Rough figures, taken from calculations and perturbed at random.

For a F–Nb defect pair (FO–NbTi) in rutile titanium(IV) oxide (No. 136) (remark: sensitive to the host's soft mode), approximate hybrid DFT (HSE06) gives the association energy (energy released on pairing) for neutral pair from neutral constituents as about -0.4 eV.
Next is a Fe–Ge defect pair (FeGa–GeGa) in wurtzite gallium mononitride, where approximate hybrid DFT (HSE06) puts the association energy (energy released on pairing) for neutral pair from neutral constituents at about 1.20 eV.
Next is an As–F defect pair (AsSi–FO) in α-quartz silicon(IV) oxide (No. 154) (remark: the host may rearrange around F_O(0)), where approximate hybrid DFT (HSE06) puts the association energy (energy released on pairing) for neutral pair from neutral constituents at about 5.5 eV.
For the association energy (energy released on pairing) for neutral pair from neutral constituents of a W–H defect pair (W_{Hf}–Hᵢ) in m-hafnium(IV) oxide, approximate hybrid DFT (HSE06) yields 1.97 eV.
With the approximate hybrid DFT (HSE06) functional, the association energy (energy released on pairing) for neutral pair from neutral constituents for a Zn–H defect pair (Zn_{Si}–Hᵢ) in diamond cubic elemental silicon works out to 2.2 eV.
For a La–Si defect pair (LaHf–SiHf) in HfZrO₄ (hafnium zirconate) (No. 7, ordered alloy), we find the approximate hybrid DFT (HSE06) association energy (energy released on pairing) for neutral pair from neutral constituents to be 1.2 eV.
For a Li–Li defect pair (LiZn–LiZn) in wurtzite zinc monoxide (remark: a level of Li_Zn(0) may be missing; Li_Zn probably holds its hole too weakly here), we find the approximate hybrid DFT (HSE06) association energy (energy released on pairing) for neutral pair from neutral constituents to be about 0.36 eV.
The approximate hybrid DFT (HSE06) result for the association energy (energy released on pairing) for neutral pair from neutral constituents of a C–Ga defect pair (CO–GaIn) in bixbyite diindium trioxide (No. 206) is about 0.8 eV.
